Machine-learning estimates, not calculations

{"formula": "CuScO₂(11-20) (P6₃/mmc) covered by GaP(100) (F-43m)", "xc": "ML-predicted r2SCAN+rVV10", "work per unit area to separate the interface into two free surfaces [J/m²]": 1.14}
{"formula": "Cc Cu2SiSe3(010) on Immm Rb2PtS2(013)", "xc": "ML-predicted r2SCAN+rVV10", "work per unit area to separate the interface into two free surfaces [J/m²]": 0.74}
{"formula": "VSi₂(0001) with a Sr(001) overlayer", "xc": "ML-predicted r2SCAN+rVV10", "remark": "this method has passed no lab check, and failed one on pairs that react", "reversible work per unit area to separate the interface into two free surfaces [J/m²]": 1.4}
{"formula": "Pd₁₃Te₃(100) (Fd-3m) covered by TaNi₂(001) (I4/mmm)", "xc": "ML-predicted r2SCAN+rVV10", "work per unit area to separate the interface into two free surfaces [J/m²]": 4.69}
{"formula": "TmIn₃(110) (Pm-3m) covered by RhSi(100) (P2₁3)", "xc": "ML-predicted r2SCAN+rVV10", "work per unit area to separate the interface into two free surfaces [J/m²]": 2.35}
{"formula": "Im-3m Nb(111) on P-3m1 CaI2(0001)", "xc": "ML-predicted r2SCAN+rVV10", "remark": "this method failed a lab check: work of separation", "work per unit area to separate the interface into two free surfaces [J/m²]": 0.66}
{"formula": "SrHfO₃(010) (Pnma) covered by ErMg(100) (Pm-3m)", "xc": "ML-predicted r2SCAN+rVV10", "remark": "this method failed a lab check: work of separation", "work per unit area to separate the interface into two free surfaces [J/m²]": 2.02}
{"formula": "Pm-3m YAg(111) on P6322 BaAl2O4(0001)", "xc": "ML-predicted r2SCAN+rVV10", "remark": "this method failed a lab check: work of separation", "work per unit area to separate the interface into two free surfaces [J/m²]": 2.73}
{"formula": "I4/mmm Pa(110) on I-42d CuAlS2(101)", "xc": "ML-predicted r2SCAN+rVV10", "remark": "this method failed a lab check: work of separation", "work per unit area to separate the interface into two free surfaces [J/m²]": 2.17}
{"formula": "P63/mmc Cd(0001) on I4/m Nb5Te4(100)", "xc": "ML-predicted r2SCAN+rVV10", "work per unit area to separate the interface into two free surfaces [J/m²]": 0.36}
{"formula": "Tl₂O(0001) (R-3m) covered by Ti₂N(110) (P4₂/mnm)", "xc": "ML-predicted r2SCAN+rVV10", "remark": "this method failed a lab check: work of separation", "work per unit area to separate the interface into two free surfaces [J/m²]": 1.61}
{"formula": "Sb₂Se₃(101) (Pnma) covered by Co₂MnSn(100) (Fm-3m)", "xc": "ML-predicted r2SCAN+rVV10", "remark": "this method failed a lab check: work of separation", "work per unit area to separate the interface into two free surfaces [J/m²]": 2.24}